At the ML-r2SCAN level, Tl4LuDy3Sb8O32 (space group P-1) shows an electron effective mass of 0.3 electron masses. According to ML-HSE06 + SOC, In0.125Ga0.875As0.25P0.75/AlP on In0.125Ga0.875P(110) (remark: this method failed a lab check) has an electron barrier from the first layer into the second of -0.5 eV. At the ML-r²SCAN+rVV10 level, a TaMoN(001)/Co2Si(100) junction (remark: this method failed a lab check) shows a work of separation of 3.8 J/m². At the ML-r²SCAN+rVV10 level, Cs2Mg3Te4 (space group Pm) shows a static dielectric constant of 9. According to ML-r2SCAN, V3TeO9Sb (space group P6_3) has a static dielectric constant of 16. According to ML-r²SCAN with HSE06 band edges, a nickel-site vacancy (V_Ni) in Ni3K2S4 (space group Fddd) (defect formation energy minimized over growth conditions) (remark: further charges may be stable) has a formation energy with Fermi level in mid gap of 1.1 eV. According to ML-r2SCAN, Au3SbS3 (space group I4/mmm) has an electronic permittivity by r2SCAN of 11. According to ML-r²SCAN+rVV10 with HSE06 band edges, Al3Sc(111) on top of Ta3N5(110) has an electron barrier of 0.2 eV. According to ML-r²SCAN+rVV10, In4AuS3 (space group Pmmn) (remark: without LO-TO splitting) has a highest zone-center phonon of 267 cm⁻¹. At the ML-r²SCAN+rVV10 level, amorphous Si83P9Zr8 oxide (remark: a learned potential made the glass) shows a formation energy of -3.0 eV/atom. According to ML-r2SCAN, lithium nitrate (space group R-3c) has a hole mass of 4 m_e. At the ML model of a dielectric-dependent hybrid + SOC level, the β-(AlxGa1−x)2O3 (x = 0.375)/β-(AlxIn1−x)2O3 (x = 0.75) heterojunction, (010) orientation, at the in-plane lattice constant of β-Al0.75In0.5Ga0.75O3 (remark: this method failed a lab check) shows a hole barrier from the first layer into the second of 0.3 eV.